Neural-network predictions for known or invented materials (not simulated directly)

β-Ga2O3/β-(Al0.75Ga0.25)2O3 heterostructure, pseudomorphic on β-Ga2O3(−201) by an ML model of a dielectric-dependent hybrid + SOC (remark: this method failed a lab check) -> hole barrier from the first layer into the second 0.36 eV
NaCl(110) (Fm-3m)/KBr(100) (Fm-3m) by ML-r2SCAN+rVV10 with HSE06 band edges -> valence offset (film less substrate) -0.79 eV
Zn2GeS3(010) surface [Cmc21, orthorhombic], from the bulk band edges by ML-r2SCAN meta-GGA -> ionization potential 5.64 eV
Nb5CdCu3SbS13 [C222, orthorhombic] by ML-r2SCAN+rVV10 -> plasma frequency 1.53 eV
amorphous S45Si9Se46 by an ML model of a learned potential -> density 2.88 g/cm³
Mn3V2Zn3S8 [P2/c, monoclinic] by ML-r2SCAN and PBEsol+U -> electronic permittivity 7.80
Sc2Ti3Te2O13 [P21, monoclinic] by ML-r2SCANh -> electronic permittivity 4.79
a-Nb2O5–single-layer MoSe2 interface by ML-r2SCAN with hybrid band edges (remark: a learned potential made the glass; this method failed a lab check) -> electron barrier -0.14 eV
β-(Al0.625Ga0.375)2O3/β-(Al0.75Ga0.25)2O3 heterostructure, pseudomorphic on β-In0.25Ga1.75O3(010) by an ML model of a dielectric-dependent hybrid + SOC (remark: this method failed a lab check) -> electron barrier from the first layer into the second 0.17 eV
Hf2C [Pbcn, orthorhombic], neutral vacancy on the C sublattice, C-rich regime by ML-r2SCAN meta-GGA -> formation energy 2.78 eV
Y2Te3(0001) (R-3m) with a TiW(100) (Fd-3m) [bcc (100)] overlayer by ML-r2SCAN+rVV10 with HSE06 band edges (remark: this method failed a lab check) -> electron barrier 0.25 eV
silicon aluminum zirconium oxide glass (Al/(Si+Al+Zr) = 0.2, Zr/(Si+Al+Zr) = 0.02) by ML-r2SCAN+rVV10 (remark: a learned potential made the glass) -> formation energy -3.00 eV/atom